Machine-learned estimates follow: all values approximate what the named method would give, and none is a calculation or measurement. Some random noise has been added.

In the ML-estimated r2SCAN description of the interface between Pb(111) and CaMoO4(112) (scheelite structure) containing 1.07 ML of F (remark: not checked against measurements), the work of separation (relaxed separated slabs minus the joined interface, per unit area, with the impurity on its preferred side) is 0.65 J/m2.
If ML-estimated r2SCAN+rVV10 is used for the Tl(0001)/LiYF4(112) (scheelite structure) interface after the addition of 5.0 B atoms per square nanometre (remark: this method failed a lab check: a work of adhesion's change between two substrates), the resulting relaxed adhesion energy (work per area to split the interface, minimized over which surface keeps the impurity) is 0.41 J/m².
The interfacial work of separation for the Co(0001)-on-Al-ended LiAlO2(101) (γ-LiAlO2 structure) interface carrying 10.8 atoms of N per square nanometre (remark: this method failed a lab check: a work of adhesion's change between two substrates), according to ML-estimated r2SCAN+rVV10, is 1.0 J/m².
Going by ML-estimated r2SCAN+rVV10, the interfacial work of separation for a layer of Ir(001) on a substrate of Fe2P-type Pd2Si(0001) with 4.6e14 Cl atoms per square centimetre sandwiched between them (remark: this method has passed no lab check, and failed one on pairs that react) should be about 1.4 J/m².
The ML-estimated r2SCAN+rVV10 value of the work of adhesion (energy per area to part the interface into relaxed surfaces, leaving the impurity where the energy is lower) for Pt(111) on VN(001) (rock salt structure) with an amount of F equivalent to 1/4 ML between them (remark: this method has passed no lab check, and failed one on pairs that react) is 0.69 J/m².
The short answer is that the ML-estimated r2SCAN relaxed film-substrate work of separation for an interface holding Al at a dose of 7.3e14 cm^-2 between Mg(0001) and V-ended A15-type V3Si(001) (remark: not checked against measurements) is about 1.6 J/m2.
